Estimates from a network trained on simulations for known or invented materials.

compound & space group & case & theory & remark & result \\
\hline
amorphous In47Ti53 & - & - & ML-r2SCAN & a learned potential made the glass & ΔE$_{f}$ 0.06 eV per atom \\
ZrMo$_{2}$Ga$_{4}$ & I4/mmm, #139 & - & ML-r2SCAN & - & G-modulus 92 GPa \\
CaGa4O7 & C2/c & Ca migration by the vacancy mechanism, charge: 2, path: the easiest & ML-HSE06 on a learned potential's paths & - & migration barrier E$_{m}$ 3.45 eV \\
BiMoO$_{4}$Cl & P2$_{1}$/m, #11 & - & ML-r2SCAN+rVV10 & - & static dielectric constant 24.7 \\
amorphous Ta31Zr29W25Al15 oxide & - & - & ML-r2SCAN+rVV10 & a learned potential made the glass & material density 5.99 g/cm^3 \\
La$_{2}$WSe$_{6}$ & P2$_{1}$2$_{1}$2$_{1}$, #19 & W$_\text{i}$ & ML-r2SCAN with HSE06 band edges & further charges may be stable & transition level ε(0/−) measured from the VBM 0.86 eV \\
SrFeP$_{6}$S & Pna2$_{1}$, #33 & - & ML-G0W0 with spin-orbit coupling & - & predicted energy band gap 1.66 eV \\
SrZn$_{3}$Se$_{4}$ & P2$_{1}$, #4 & - & ML-r2SCAN & - & static dielectric constant 12.0 \\
Co$_{10}$GaB$_{3}$ (111) surface & Fm$\bar{3}$m, #225 & - & an ML model of the study of adsorption in HSE06 (starting from r2SCAN's structures) & - & E$_{ads}$ of CO (HSE06) -1.96 eV \\
YCo6Ge6 & P6/mmm & (0001) surface & ML-RPBE & - & E$_{ads}$(O) from RPBE -0.11 eV \\
In4N & Pm-3m & - & ML-PBEsol & - & intrinsic resistivity at 300 K 27.5 micro-ohm cm \\
Ti4SiGeN8 & P21/c & - & ML-r2SCAN+rVV10 & - & predicted energy band gap 0.62 eV \\
amorphous Zr43Ti34Hf23 oxide & - & - & ML-r2SCAN+rVV10 & a learned potential made the glass & ΔE$_{f}$ -3.56 eV per atom \\
amorphous Al$_{0.89}$Zr$_{0.11}$O$_{1.037}$N$_{0.346}$ & - & - & ML-r2SCAN & a learned potential made the glass & static k value 10.7 \\
Pnma IrSi(010) on F-43m ZnS(100), fit 2 & - & - & ML-r2SCAN+rVV10 with HSE06 band edges & this method failed a lab check & Φ$_{Bn}$ 1.63 eV \\
amorphous Si$_{10}$As$_{16}$Se$_{74}$ & - & - & an ML model of a learned potential & - & mass density ρ$_{m}$ 3.84 g/cm^3 \\